crystal & space group & case & functional & remark & result \\
\hline
Ni2Ga3/β-Ga2O3(010) interface & - & - & ML-r2SCAN & - & interface energy 1.6 J/m² \\
In0.4375Ga0.5625As0.5P0.5/GaAs0.75Sb0.25 interface, pseudomorphic on InP(001) & - & - & ML-HSE06 + spin-orbit coupling & this method failed a lab check & electron barrier from the first layer into the second 0.0 eV \\
Cu2HgSiTe2Se2 & C2 & N on Se's site & ML-r2SCAN+rVV10 with HSE06 band edges & further charges may be stable & transition level above valence band (0/-1) 0.0 eV \\
glassy Si–N–O (74 at.% Si, 21 at.% N and 5 at.% O, 2.637 g/cm3) & - & - & ML-r2SCAN & a learned potential made the glass & static dielectric constant 16 \\
Ga3Al2 & Cmmm & - & ML-r2SCAN & - & energy of formation 0.1 eV per atom \\
HfTi2N & P63/mmc & (10-11) surface & ML-r2SCAN & - & surface energy 2.1 J/m² \\
ZnBeTe2 & Pna21 & (010) surface & ML-RPBE & - & adsorption energy of H by RPBE 1.4 eV \\
NaZnAs (sodium zinc arsenide) & P63/mmc & - & ML-r2SCAN & without LO-TO splitting & top optical phonon 246 cm⁻¹ \\
amorphous Ti64B24Al12 oxynitride with 28% N & - & - & ML-r2SCAN+rVV10 & a learned potential made the glass & formation energy -2.6 eV/atom \\
BaCaGa2Ge2Pt6 & Cmmm & - & ML-r2SCAN & - & estimated band gap 0.0 eV \\
PbSn0.5Ti0.5O3/BaTiO3 interface, pseudomorphic on PbHfO3(001) & - & - & an ML model of a dielectric-dependent hybrid + spin-orbit coupling & this method failed a lab check & hole barrier from the first layer into the second 0.4 eV \\
Cu4SrO5 (copper strontium oxide) & C2/m & - & ML-r2SCAN & - & electronic permittivity by r2SCAN 6.2 \\
Ba-Pd-Pt compound Ba12Pd5Pt & C2/m & (3 1 -2) surface & ML-RPBE & - & adsorption energy of N by RPBE -0.1 eV \\
Tl8Ag8As7GaCl40 & P-1 & - & ML-HSEsol & - & estimated band gap 3.4 eV \\
Pt(Te) alloy at 900 K & - & - & ML-r2SCAN & - & free energy of segregation to grain boundaries -0.7 eV \\
Sr-Cu-Al compound SrCu2Al3 & P6/mmm & - & ML-PBEsol & - & resistivity at 300 K 10 μΩ cm \\
Ca3BN3 & P4/mmm & H at an interstitial site, at the chemical potential limit most favorable to the defect & ML-r2SCAN with HSE06 band edges & further charges may be stable & formation energy with Fermi level in mid gap 0.1 eV \\
Ta-Co-Ru compound Ta3Co2Ru2 & I4/mmm & (1 1 2) surface & ML-r2SCAN & - & work function 4.1 eV \\
Mg2Fe2Tc2O9 & P-3c1 & - & ML-r2SCAN & - & energy of formation -2.0 eV per atom \\
LiRhO2 & R-3m & Li and Rh on each other's sites, charge: 0 & ML-r2SCAN & - & energy to exchange two nearby atoms 1.9 eV \\
Al-V-Ir-Au compound Al8V8IrAu7 & P4/nmm & - & ML-PBEsol & - & shear modulus 57 GPa \\
amorphous Si0.9Zr0.1S2 on GaN & - & - & ML-r2SCAN with hybrid band edges & a learned potential made the glass; this method failed a lab check & electron barrier 2.1 eV \\
Al0.75Ga0.25As0.25Sb0.75/GaSb interface, pseudomorphic on GaAs(001) & - & - & ML-HSE06 + spin-orbit coupling & this method failed a lab check & electron barrier from the first layer into the second 0.1 eV \\
V12CN3 & P2 & (2 0 -1) surface & an ML model of the study of adsorption in HSE06 (starting from r2SCAN's structures) & - & adsorption energy of F by HSE06 -2.4 eV \\